Compound	Space group	Method	Elastic constant C13 [GPa]
DyLi₆O₈	#148	ML-r2SCAN	43
Mg₆Ir₅Ag	#71	ML-r2SCAN	93
Mn4TlTe3	I4/mmm	ML-r2SCAN	24
Ni₂CoPb₅	#139	ML-r2SCAN	43
Ca₂Mg₆In₆Bi₃Sb	#166	ML-r2SCAN+rVV10	24
Sr₃ZnAg₃	#12	ML-r2SCAN	24
Sr₃Pd	#123	ML-r2SCAN	13
GaGeO₃	#162	ML-r2SCAN	82
Co2NiGa2	I4/mmm	ML-r2SCAN+rVV10	152
ZnMo₈O₁₀	#109	ML-r2SCAN	158
Sc₄Al₃Ge	#25	ML-r2SCAN	41
Sr3TeAl3	C2/m	ML-r2SCAN	20
SnHfGe₂	#164	ML-r2SCAN+rVV10	49
HfTiPd	#123	ML-r2SCAN	125
Cu₃GaBi₂	#44	ML-r2SCAN	59
NbSb₇MoRu₁₄C₈	#11	ML-r2SCAN	146
KNaBaMgI6	Pm	ML-r2SCAN	10
Hf8NO3	P3	ML-r2SCAN	116
SrSnNb₄O₁₂	#2	ML-r2SCAN	58
SrTi₂Si₂Mo₃Os₂	#5	ML-r2SCAN	92
Ti₅Ni₂GeSb₂	#12	ML-r2SCAN	79
Sr2InSi3Ge4	P-4m2	ML-r2SCAN	36
LaFe2Zn8	Pbam	ML-r2SCAN	56
Ba₃Zn₂CdTe₄S₂	#115	ML-r2SCAN+rVV10 and r2SCAN	29
NaUO₂(CO₃)	#31	ML-r2SCAN	31
Sc3Bi5O12	Pmna	ML-r2SCAN	43
Hf3Ta4NbCr4Si12	Amm2	ML-r2SCAN	80
PtIn₄	#123	ML-r2SCAN	53
Pt₂Cu₂Be	#139	ML-r2SCAN	178
Mg₆Zn₃Ga	#186	ML-r2SCAN	31
DyVO₄	#15	ML-r2SCAN	107
Sr₂P₂Eu₆	#14	ML-r2SCAN+rVV10	14